Rough figures, taken from calculations and perturbed at random

Formula	Space group	Case	Theory	Remark	Result
rutile SnO2	P4_2/mnm	vacancy-assisted diffusion of substitutional N on O sites, q=+1	approximate r2SCAN	-	migration barrier (along [0 0 1]) 1.8 eV
m-HfO2	-	Lu_Hf–Ti_Hf center	approximate HSE06	-	transition level above valence band (-1/-2) 4.24 eV
rhombohedral YOF	R-3m	diffusion of interstitial Pd, q=0	approximate HSE06	-	migration barrier (within the (0 0 1) plane) 1.94 eV
monoclinic Ga2O3	-	N_O–Li_i center	approximate HSE06	-	binding energy (positive if they attract) (between neutral defects) 1.97 eV
fluorite-type CaF2	Fm-3m	diffusion of interstitial Mg, q=+2	approximate r2SCAN	-	migration barrier (in all three dimensions) 1.43 eV
ordered ferroelectric ZrHfO4	Pc	diffusion of interstitial P, q=-1	approximate HSE06	-	migration barrier (along [0 0 1]) 0.74 eV
monoclinic ZrO2	P2_1/c	La_Zr–Mg_Zr center	approximate HSE06	the host may rearrange around La_Zr–Mg_Zr(-1)	transition level above valence band (-1/-3) 1.5 eV
ZrSiO4	I41/amd	F on O's site next to a vacancy of O	approximate HSE06	-	binding energy (positive if they attract) (F_O(+1) + v_O(0) → F_O–v_O(+1)) 0.03 eV
Cu2O	Pn-3m	Mg_Cu–V_Cu center	approximate HSE06	the host may rearrange around v_Cu(0)	binding energy (positive if they attract) (between neutral defects) 2.88 eV
alpha-quartz SiO2	P3_221	C_Si–N_O center	approximate HSE06	C_Si–N_O(+2) has rearranged away from the named sites; the host may rearrange around C_Si–N_O(+1)	transition level above valence band (+2/+1) 1.04 eV
rutile TiO2	P4_2/mnm	vacancy-assisted diffusion of substitutional La on Ti sites, q=-5	approximate HSE06	The guest and the vacancy have formal charges of one sign, so they may repel, and be kept together only by the definition	migration barrier (in all three dimensions) 2.01 eV
3C-SiC	F-43m	O_C–O_C center	approximate HSE06	-	binding energy (positive if they attract) (Fermi level at the valence band's top) -1.71 eV